Approximate values: calculated results with some random noise added.

For a HfSSe/MoxW1−xSe2 (x = 0.25) heterobilayer, approximate r2SCAN+rVV10 with HSE06 band edges gives the ΔE_c (HfSSe relative to Mo0.25W0.75Se2) as -1.16 eV.
Method: approximate r2SCAN+rVV10 with HSE06 band edges; property: ΔE_c (GeSe relative to WS2); structure: GeSe on WS2; value: 0.72 eV.
With the approximate r2SCAN+rVV10 with HSE06 band edges functional, the ΔE_c (GeS relative to PdS2) for GeS on PdS2 works out to about 0.51 eV.
According to approximate r2SCAN+rVV10 with HSE06 band edges, the ΔE_c (PbO relative to BiITe) for a PbO/BiITe heterobilayer equals about 2.9 eV.
For a BN/HfS2 heterobilayer, approximate r2SCAN+rVV10 with HSE06 band edges gives the ΔE_c (BN relative to HfS2) as about 3.94 eV.
For the ΔE_c (PbFI relative to Bi2Te2Se) for a PbFI/Bi2Te2Se heterobilayer, the approximate r2SCAN+rVV10 with HSE06 band edges value is about 0.7 eV.
The ΔE_c (BiOCl relative to PtSe2) obtained with approximate r2SCAN+rVV10 with HSE06 band edges for a BiOCl/PtSe2 heterobilayer is -0.41 eV.
The approximate r2SCAN+rVV10 with HSE06 band edges data give the ΔE_c (Bi2Se3 relative to PtSe2) for a Bi2Se3/PtSe2 heterobilayer as -1.3 eV.
Turning to MoTe2 on GaS, the approximate r2SCAN+rVV10 with HSE06 band edges ΔE_c (MoTe2 relative to GaS) amounts to about -0.26 eV.
In this work, the ΔE_c (Mo0.25W0.75Te2 relative to HfSe2) for a MoxW1−xTe2 (x = 0.25)/HfSe2 heterobilayer (remark: unreliable, as it has next to no gap) at the approximate r2SCAN+rVV10 with HSE06 band edges level is about 1.2 eV.
Modelling a BiI3/PtSeTe heterobilayer with approximate r2SCAN+rVV10 with HSE06 band edges, one finds that the ΔE_c (BiI3 relative to PtSeTe) is about -0.9 eV.
The approximate r2SCAN+rVV10 with HSE06 band edges data give the ΔE_c (ZnPS3 relative to phosphorene) for a ZnPS3/phosphorene heterobilayer as 0.84 eV.
Within approximate r2SCAN+rVV10 with HSE06 band edges, the ΔE_c (HfSe3 relative to HfSe2) for a HfSe3/HfSe2 heterobilayer comes to 0.48 eV.
